Values estimated by a neural network for possibly hypothetical materials (not calculations)

With ML-HSE06, we obtain for ordered K0.8Rb1.2SO2 (P63/mmc) an estimated electronic band gap of 3.3 eV.
With ML-DD-r2SCANH with spin-orbit coupling, we obtain for AgCdIn5S11Sn2 (P-1) an estimated electronic band gap of 1.5 eV.
With ML-GW (G0W0 from r2SCAN), we obtain for Rb2SrV3F12 (C2/m) an estimated electronic band gap of 1.1 eV.
Calculations on Bi12Se19 (R-3m) with ML-HSE06 yield an estimated electronic band gap of 0.5 eV.
With ML-HSE06, we obtain for Sr2GeSe4 (Ama2) an estimated electronic band gap of 2.8 eV.
Calculations on C26H28N6 (P-1) with ML-HSE06 yield an estimated electronic band gap of 3.4 eV.
Calculations on Ca2NbO6Pt (P-1) with ML-HSE06 yield an estimated electronic band gap of 1.8 eV.
Calculations on GeSb2Se4 (R-3m) with ML-G0W0 with spin-orbit coupling yield an estimated electronic band gap of 0.4 eV.
With ML-HSE06, we obtain for CrN2Ni (Pmc21) an estimated electronic band gap of 0.0 eV.
Calculations on SrSeF6 (Fm-3m) with ML-HSE06 yield an estimated electronic band gap of 6.0 eV.
With ML-GW (G0W0 from r2SCAN), we obtain for H12K4Mg3Rb2 (P21) an estimated electronic band gap of 5.8 eV.
With ML-HSE06, we obtain for C16H13N3O2 (P-1) an estimated electronic band gap of 3.2 eV.
With ML-HSE06, we obtain for CaIr2MgSi (Cmcm) an estimated electronic band gap of 0.0 eV.
Calculations on InLiMg6S8 (Fm-3m) with ML-HSE06 yield an estimated electronic band gap of 2.9 eV.
With ML-HSE06, we obtain for As4Fe3O14Sr (P21/c) an estimated electronic band gap of 2.6 eV.
With ML-GW (G0W0 from r2SCAN), we obtain for O9Ta2Ti2 (Cmcm) an estimated electronic band gap of 4.2 eV.
With ML-HSE06, we obtain for Bi6O12W (R-3) an estimated electronic band gap of 3.3 eV.
Calculations on AgCsO2 (Cmcm) with ML-HSEsol yield an estimated electronic band gap of 2.8 eV.
Calculations on Fe2GaSbW2 (I-42d) with ML-HSE06 yield an estimated electronic band gap of 0.8 eV.
Calculations on AlTaSnO6 (P42nm) with ML-HSE06 yield an estimated electronic band gap of 4.2 eV.
Calculations on Li4O5Se (C2/c) with ML-HSE06 yield an estimated electronic band gap of 4.6 eV.
Calculations on As16Bi8O35 (P1) with ML-GW (G0W0 from r2SCAN) yield an estimated electronic band gap of 3.9 eV.
With ML-G0W0 with spin-orbit coupling, we obtain for CaMg3P8Si4 (P-4m2) an estimated electronic band gap of 1.7 eV.
Calculations on I6Li2Mn (R-3) with ML-G0W0 with spin-orbit coupling yield an estimated electronic band gap of 1.0 eV.
Calculations on Rb4MnSn3Br4Cl8 (P-4) with ML-HSE06 yield an estimated electronic band gap of 3.0 eV.
With ML-HSE06, we obtain for Ag3BiRb6Ta2Te12 (C2/c) an estimated electronic band gap of 0.9 eV.
With ML-HSE06, we obtain for Mg9N9Na2Np (P4/mmm) an estimated electronic band gap of 1.4 eV.
With ML-HSE06, we obtain for AgCl6FrPd (P312) an estimated electronic band gap of 1.9 eV.
Calculations on BrClTh (P21/m) with ML-HSE06 yield an estimated electronic band gap of 0.0 eV.
Calculations on Ba21OSe6S8F12 (P-31m) with ML-HSE06 yield an estimated electronic band gap of 3.3 eV.
Calculations on As2Be2Ca2Mn2S3 (I-4m2) with ML-HSE06 yield an estimated electronic band gap of 1.3 eV.
With ML-HSE06, we obtain for ZnGeF4 (Pnma) an estimated electronic band gap of 5.4 eV.